{"compound": "Pd8PtGe2", "space_group": "C2/m", "method": "ML-DFT-r2SCAN", "reflectance (650 nm) [%]": 63.5}
{"compound": "Ba3BiRh2O9", "space_group": "P-3m1", "method": "ML-DFT-r2SCAN", "reflectance (650 nm) [%]": 27.1}
{"compound": "MgNi4Ag", "space_group": "F-43m", "method": "ML-DFT-r2SCAN", "reflectance (650 nm) [%]": 65.1}
{"compound": "Zr4NiRu", "space_group": "I422", "method": "ML-DFT-r2SCAN", "reflectance (650 nm) [%]": 59.5}
{"compound": "AlRuBi", "space_group": "P4/nmm", "method": "ML-DFT-r2SCAN", "reflectance (650 nm) [%]": 48.9}
{"compound": "Zr3SbC", "space_group": "Pm-3m", "method": "ML-DFT-r2SCAN", "reflectance (650 nm) [%]": 45.4}
{"compound": "MgNi2Rh", "space_group": "Cmcm", "method": "ML-DFT-r2SCAN", "reflectance (650 nm) [%]": 66.2}
{"compound": "Zr3PtAl3Co2", "space_group": "P-62m", "method": "ML-DFT-r2SCAN", "reflectance (650 nm) [%]": 57.3}
{"compound": "Hf2MgMn8Fe11", "space_group": "P4/mmm", "method": "ML-DFT-r2SCAN", "reflectance (650 nm) [%]": 58.2}
{"compound": "ScMg2In", "space_group": "Cmcm", "method": "ML-DFT-r2SCAN", "reflectance (650 nm) [%]": 60.1}
{"compound": "Ca2MgZn3", "space_group": "Cmcm", "method": "ML-DFT-r2SCAN", "reflectance (650 nm) [%]": 75.2}
{"compound": "YRhGaSn2", "space_group": "I-4m2", "method": "ML-DFT-r2SCAN", "reflectance (650 nm) [%]": 55.8}
{"compound": "CaAuZn", "space_group": "P-62m", "method": "ML-DFT-r2SCAN", "reflectance (650 nm) [%]": 68.7}
{"compound": "AgHf4Te8", "space_group": "F-43m", "method": "ML-DFT-r2SCAN", "reflectance (650 nm) [%]": 37.8}
{"compound": "TaNbCo2Rh4", "space_group": "P4mm", "method": "ML-DFT-r2SCAN", "reflectance (650 nm) [%]": 58.7}
{"compound": "NiRhCuSn", "space_group": "F-43m", "method": "ML-DFT-r2SCAN", "reflectance (650 nm) [%]": 53.7}
{"compound": "CaLaZn2Co2Ni2", "space_group": "R-3m", "method": "ML-DFT-r2SCAN", "reflectance (650 nm) [%]": 58.2}
{"compound": "Ca2Fe7In12", "space_group": "P-6", "method": "ML-DFT-r2SCAN", "reflectance (650 nm) [%]": 58.7}
{"compound": "Ca2Au3Al4Sn", "space_group": "P-4m2", "method": "ML-DFT-r2SCAN", "reflectance (650 nm) [%]": 55.2}
{"compound": "RaLa3Mn4O12", "space_group": "Im-3m", "method": "ML-r2SCAN+U", "reflectance (650 nm) [%]": 21.0}
{"compound": "Ti6Ni16Ge7", "space_group": "Fm-3m", "method": "ML-DFT-r2SCAN", "reflectance (650 nm) [%]": 58.2}
{"compound": "Hf2Zr3Ni10Ru5", "space_group": "C2", "method": "ML-DFT-r2SCAN", "reflectance (650 nm) [%]": 60.9}
{"compound": "Sr2NiSi3", "space_group": "Fmmm", "method": "ML-DFT-r2SCAN", "reflectance (650 nm) [%]": 37.1}
{"compound": "GdV", "space_group": "P4/nmm", "method": "ML-DFT-r2SCAN", "reflectance (650 nm) [%]": 53.1}
{"compound": "NO4Sc5", "space_group": "P4/mmm", "method": "ML-DFT-r2SCAN", "reflectance (650 nm) [%]": 88.2}
{"compound": "ScBi2Zn6", "space_group": "P6/mmm", "method": "ML-DFT-r2SCAN", "reflectance (650 nm) [%]": 65.7}
{"compound": "Cu3GeSe2S2", "space_group": "C2", "method": "ML-DFT-r2SCAN", "reflectance (650 nm) [%]": 21.6}
{"compound": "Li2TaS", "space_group": "R3m", "method": "ML-DFT-r2SCAN", "reflectance (650 nm) [%]": 41.0}
{"compound": "Al6Ga5Cu5Ni4", "space_group": "P4/mmm", "method": "ML-DFT-r2SCAN", "reflectance (650 nm) [%]": 60.8}
{"compound": "V5Re", "space_group": "C2/m", "method": "ML-DFT-r2SCAN", "reflectance (650 nm) [%]": 57.3}
{"compound": "Ba5Th2Fe6Co6Ag2", "space_group": "Cmce", "method": "ML-DFT-r2SCAN", "reflectance (650 nm) [%]": 52.0}
{"compound": "Tl3MnSb2Se6", "space_group": "C2/m", "method": "ML-r2SCAN+rVV10", "reflectance (650 nm) [%]": 39.2}